Machine-learning estimates, not calculations

Task: estimate the ML-predicted HSE06 result for the Sc_Zr-Ta_Hf pair in HfZrO4 (Pc) (an ordered alloy) (remark: shallow levels aren't counted).
Answer: transition level above valence band (-1/-4) 5.23 eV

Q: What does ML-predicted HSE06 give for a complex of zinc in place of one aluminum atom and an O_i interstitial in α-Al2O3 (remark: shallow levels aren't counted)?
A: The position of the -1/-3 level above the VBM is 4.65 eV.

Q: What does estimated HSE06 give for Nb in place of one Hf atom next to Sr at a Hf site in HfO2 (Pca21)?
A: The binding energy (positive if they attract) (Nb_Hf(-1) + Sr_Hf(-2) → Nb_Hf–Sr_Hf(-3)) is -0.17 eV.

Q: What does ML-predicted HSE06 give for the 1NN complex of one W atom in place of a host C atom with Ti on the Si sublattice in 4H-SiC (remark: shallow levels aren't counted)?
A: The +1/0 ionization level above the VBM is 2.26 eV.

Task: estimate the ML-estimated HSE06 result for a single C atom replacing Si next to Ag on the Si sublattice in diamond cubic Si (Fd-3m).
Answer: binding energy (positive if they attract) (Fermi level at the conduction band's bottom) 0.89 eV

Task: estimate the ML-estimated HSE06 result for the Ag_In-C_In complex in bixbyite In2O3 (remark: shallow levels aren't counted).
Answer: ε(+2/+1) above the valence band maximum 0.47 eV

Task: estimate the ML-estimated HSE06 result for the Hf_Si-Mn_i complex in β-Si3N4.
Answer: energy gain upon Hf_Si(-1) + Mn_i(-1) → Hf_Si–Mn_i(-2) 0.92 eV

Q: What does ML-predicted HSE06 give for Te on Ge's site next to interstitial O in germanium?
A: The reaction energy gain for Te_Ge(+2) + O_i(0) → Te_Ge–O_i(+2) is 0.11 eV.

Task: estimate the surrogate r2SCAN result for Te_O + V_O complex carrying total charge +2 in ZnO (wurtzite).
Answer: migration enthalpy 2.13 eV

Task: estimate the ML-HSE06 result for the In_Ga-Si_Ga complex in zinc-blende GaAs (F-43m).
Answer: Fermi-level-dependent binding energy at the valence band's top 0.02 eV

Q: What does ML-estimated HSE06 give for a F atom at an interstitial site beside In substituting for Si in SiGe, ordered as zinc blende (the real alloy is random) (remark: shallow levels aren't counted)?
A: The 0/-2 transition level relative to the CBM (downward) is 0.41 eV.

Task: estimate the ML-HSE06 result for a complex of Hf substituting for Ga and a Ga vacancy in wurtzite GaN (remark: shallow levels aren't counted).
Answer: E(+1/0) − E_VBM 0.79 eV

Q: What does surrogate HSE06 give for the Sn_Al-Li_i complex in rhombohedral LaAlO3?
A: The binding energy (positive if they attract) (Sn_Al(0) + Li_i(+1) → Sn_Al–Li_i(+1)) is 0.11 eV.

Q: What does surrogate HSE06 give for Sc atom at an interstitial site [+3] in garnet Y3Al5O12?
A: The migration energy is 1.09 eV.

Task: estimate the ML-predicted HSE06 result for the Cl_Sb-Fe_i complex in zinc-blende GaSb (remark: shallow levels aren't counted).
Answer: CBM-referenced depth of ε(+1/0) 0.43 eV

Task: estimate the estimated HSE06 result for F substituting for O immediately neighbouring Be occupying one Zn site in InGaZnO4 (P2/m) (an ordered alloy).
Answer: binding energy (positive if they attract) (Fermi level at the conduction band's bottom) 0.3 eV

Q: What does ML-estimated HSE06 give for a complex of substitutional hafnium on the titanium sublattice and indium at a titanium site in anatase TiO2 (I41/amd) (remark: shallow levels aren't counted)?
A: The E(+1/0) − E_VBM is 0.72 eV.

Task: estimate the ML-estimated r2SCAN result for diffusing Co interstitials carrying total charge +2 in AlN (P63mc) (wurtzite).
Answer: migration energy 1.58 eV

Task: estimate the ML-estimated HSE06 result for a Se_O substitution paired with a potassium atom at an interstitial site in ceria (CeO2) (Fm-3m).
Answer: binding energy of the neutral pair 0.21 eV

Q: What does surrogate HSE06 give for an empty O lattice site and the Na-on-Si substitution side by side in α-quartz SiO2 (remark: shallow levels aren't counted)?
A: The transition level above valence band (-2/-3) is 5.87 eV.

Task: estimate the estimated r2SCAN result for Ca(i), q = +2 in tetragonal ZrO2.
Answer: diffusion barrier 2.16 eV

Q: What does surrogate HSE06 give for B on La's site next to C on La's site in hexagonal La2O3?
A: The fixed-charge binding energy (q = -7) is -0.14 eV.

Q: What does ML-estimated HSE06 give for Cd replacing a W atom next to N substituting for S in 2H-WS2 (P63/mmc)?
A: The energy released by the reaction Cd_W(-2) + N_S(-1) → Cd_W–N_S(-3) is -0.83 eV.

Q: What does ML-r2SCAN give for Pt_int, q = 0 in BAs (F-43m) (zinc-blende)?
A: The activation energy for migration is 1.18 eV.

Q: What does ML-predicted r2SCAN give for substitutional W on the Si sublattice diffusing with a Si vacancy in fluorite-type CoSi2?
A: The migration barrier is 2.3 eV.

Q: What does ML-HSE06 give for Ga on P's site next to interstitial Co in zinc-blende InP?
A: The Fermi-level-dependent binding energy at the conduction band's bottom is 0.95 eV.

Q: What does ML-HSE06 give for Sr on Ga's site next to a vacancy of Ga in monoclinic Ga2O3 (remark: shallow levels aren't counted)?
A: The E(0/-1) − E_VBM is 1.79 eV.

Task: estimate the surrogate HSE06 result for the first-neighbour pair formed by Ta on the Sr sublattice and substitutional As on the Ti site in antiferrodistortive SrTiO3.
Answer: fixed-charge binding energy (q = +4) 0.1 eV

Task: estimate the surrogate r2SCAN result for interstitially diffusing Ge with charge +2 in Sc2O3 (bixbyite).
Answer: migration enthalpy 1.6 eV

Task: estimate the ML-predicted HSE06 result for a single Ca atom replacing Si and the Zn_Si substitutional defect side by side in zircon, ZrSiO4.
Answer: energy gain upon Ca_Si(0) + Zn_Si(-1) → Ca_Si–Zn_Si(-1) 0.84 eV